Values estimated by a neural network for real and hypothetical materials (not simulated directly).

Q: What does ML-r2SCAN+rVV10 give for Ba₃Ca₆GaN₅S₃ (space group P1̄)?
A: The average phonon wavenumber is 231 cm^-1.

Task: estimate the ML-r²SCAN result for the calcium indium hafnium oxide CaIn₂HfO₆ (space group R3).
Answer: average phonon wavenumber 326 cm^-1

Task: estimate the ML-r²SCAN result for I₄Rh₃S₂Se₆V (space group P4̄2m).
Answer: average phonon wavenumber 170 cm^-1

Q: What does ML-r²SCAN give for CuSeO4 (space group P-1)?
A: The average phonon wavenumber is 390 cm^-1.

Task: estimate the ML-r2SCAN+U+rVV10 result for the aluminum titanium iodide Al₂TiI₈ (space group Pnnm).
Answer: average phonon wavenumber 123 cm^-1

Task: estimate the ML-r²SCAN result for the mercury gold fluoride HgAu₂F₈ (space group P2₁/c).
Answer: average phonon wavenumber 257 cm^-1

Task: estimate the ML-r2SCAN+rVV10 result for the calcium mercury arsenide Ca₂HgAs₂ (space group Cmc2₁).
Answer: average phonon wavenumber 134 cm^-1

Q: What does ML-r2SCAN+U+rVV10 give for the cobalt niobium fluoride CoNb₂F₁₂ (space group P1̄)?
A: The average phonon wavenumber is 298 cm^-1.

Task: estimate the ML-r²SCAN result for In2TeSe6 (space group Pnnm).
Answer: average phonon wavenumber 126 cm^-1

Q: What does ML-r²SCAN give for the barium strontium magnesium silicide BaSr₃Mg₂₀Si₁₂ (space group R3̄m)?
A: The average phonon wavenumber is 209 cm^-1.

Q: What does ML-r2SCAN+U give for the tin niobium oxide SnNbO₄ (space group I4₁md)?
A: The average phonon wavenumber is 344 cm^-1.

Task: estimate the ML-r²SCAN result for B₂O₄Sr (space group Cccm).
Answer: average phonon wavenumber 578 cm^-1

Q: What does ML-r²SCAN give for the yttrium copper rhenium arsenide Y₉Cu₉ReAs₁₃ (space group Cc)?
A: The average phonon wavenumber is 149 cm^-1.

Task: estimate the ML-r2SCAN+U+rVV10 result for Mg3FeO4 (space group Fmmm).
Answer: average phonon wavenumber 369 cm^-1

Q: What does ML-r²SCAN give for intermetallic Zn₂ZrIn (space group Fm3̄m)?
A: The average phonon wavenumber is 133 cm^-1.

Task: estimate the ML-r²SCAN result for BrHMgO (space group Pnma).
Answer: average phonon wavenumber 624 cm^-1